# Properties predicted by machine learning for materials that may not exist (not simulated directly)

BiY on top of amorphous HfO₂ | ML-DFT-r2SCAN (remark: a learned potential made the glass) | unrelaxed W_sep: 1.96 J/m^2
largely disordered IrAl on top of amorphous HfO₂, interfacial oxygen 4.5 nm⁻² | ML-DFT-r2SCAN (remark: a learned potential made the glass) | unrelaxed W_sep: 4.20 J/m^2
largely disordered Al3Ru on amorphous Al2O3 | ML-DFT-r2SCAN (remark: a learned potential made the glass) | unrelaxed W_sep: 2.16 J/m^2
Hf3Sr on amorphous SiO2 | ML-DFT-r2SCAN (remark: a learned potential made the glass) | unrelaxed W_sep: 2.60 J/m^2
Ni₃Zn on top of amorphous SiO₂ | ML-DFT-r2SCAN (remark: a learned potential made the glass) | unrelaxed W_sep: 0.55 J/m^2
AuMn on top of amorphous Al₂O₃ | ML-DFT-r2SCAN (remark: a learned potential made the glass) | unrelaxed W_sep: 0.66 J/m^2
crystalline Pt₃W on top of amorphous ZrO₂ | ML-DFT-r2SCAN (remark: a learned potential made the glass) | unrelaxed W_sep: 2.52 J/m^2
Hf₃Al on top of amorphous Al₂O₃ | ML-DFT-r2SCAN (remark: a learned potential made the glass) | unrelaxed W_sep: 3.04 J/m^2
crystalline Ni₃Hf on top of amorphous ZrO₂ | ML-DFT-r2SCAN (remark: a learned potential made the glass) | unrelaxed W_sep: 3.58 J/m^2
crystalline MoNbN₂ on top of amorphous HfSiO₄, interfacial oxygen 7 nm⁻² | ML-DFT-r2SCAN (remark: a learned potential made the glass) | unrelaxed W_sep: 2.39 J/m^2
VCa on top of amorphous HfO₂ | ML-DFT-r2SCAN (remark: a learned potential made the glass) | unrelaxed W_sep: 2.90 J/m^2
Co₃Ag on top of amorphous ZrO₂ | ML-DFT-r2SCAN (remark: a learned potential made the glass) | unrelaxed W_sep: 0.81 J/m^2
largely disordered WTl on top of amorphous ZrO₂, interfacial oxygen 4.5 nm⁻² | ML-DFT-r2SCAN (remark: a learned potential made the glass) | unrelaxed W_sep: 2.05 J/m^2
Al₃Mg on top of amorphous HfO₂ | ML-DFT-r2SCAN (remark: a learned potential made the glass) | unrelaxed W_sep: 2.01 J/m^2
crystalline AuNb on top of amorphous Al₂O₃, interfacial oxygen 2 nm⁻² | ML-DFT-r2SCAN (remark: a learned potential made the glass) | unrelaxed W_sep: 2.40 J/m^2
CoIn on amorphous Al2O3 | ML-DFT-r2SCAN (remark: a learned potential made the glass) | unrelaxed W_sep: 0.39 J/m^2